{"compound": "Cr5Si3Ir6Au8", "space_group": "Pnma", "method": "ML-r2SCAN", "largest principal plasma frequency [eV]": 3.2}
{"compound": "La2In5Rh12", "space_group": "R-3m", "method": "ML-r2SCAN", "bandwidth of hyperbolic dispersion [eV]": 0.00}
{"compound": "Cu(111) deposited on MgF2(101)", "method": "ML-r²SCAN+rVV10", "remark": "this method failed a lab check", "angle of contact [°]": 137}
{"compound": "Ta7(PO4)6", "space_group": "P-1", "method": "ML-r²SCAN+U", "C12 [GPa]": 39}
{"compound": "LiGdSb4O12", "space_group": "C2/c", "method": "ML-r²SCAN+U shifted to the HSE06 gap", "predicted onset energy in excess of the band gap Eg [eV]": 0.39}
{"compound": "YLa3As4", "space_group": "P2/c", "method": "ML-r²SCAN+rVV10", "minimum plasma frequency [eV]": 0.6}
{"compound": "La2NiGeO6", "space_group": "C2/m", "method": "ML-HSE06", "RI": 2.1}
{"compound": "Hf2ZrO6", "space_group": "C2/m", "method": "ML-r2SCAN", "r2SCAN-calculated gap in the absence of spin-orbit effects [eV]": 4.4}
{"compound": "Rh5SiC", "space_group": "Cmcm", "method": "ML-r2SCAN", "C11 [GPa]": 367}
{"compound": "Mn3Be3BiOsO14", "space_group": "C2/m", "method": "ML-r2SCAN", "formation enthalpy with spin-orbit coupling [eV per atom]": -1.9}
{"compound": "CaZnNi2Al4", "space_group": "Amm2", "method": "ML-r2SCAN", "largest principal plasma frequency [eV]": 5.5}
{"compound": "Mn(AsCl6)2", "space_group": "R-3", "method": "ML-r²SCAN+U+rVV10", "ρ_calc [g cm⁻³]": 2.8}
{"compound": "(101) NdBaAsO surface", "space_group": "P4/nmm", "system": "from the bulk band edges", "method": "ML-HSE06", "remark": "4f levels left out", "E_vac − E_CBM [eV]": 1.9}
{"compound": "SrZnGa2S5", "space_group": "Cm", "system": "interstitial hydrogen atom (H_i), growth conditions giving the lowest defect formation energy", "method": "ML-r²SCAN with HSE06 band edges", "remark": "further charges may be stable", "ΔEf(q = 0) with the Fermi energy at the VBM [eV]": 2.2}
{"compound": "InGaCr2O6", "space_group": "R3", "system": "at 300 K", "method": "ML-r²SCAN+U", "thermal diffusivity of the lattice [mm²/s]": 5}
{"compound": "Ca6Ta2Nb2SnO18", "space_group": "R32", "system": "at 300 K", "method": "ML-r2SCAN", "κph ∥ c [W/m·K]": 2.2}